Machine-learning estimates, not calculations

monoclinic Ta2Se3 (10-1)/hexagonal Mg (10-10) interface by ML-predicted r2SCAN+rVV10 → work of separation 0.69 J/m2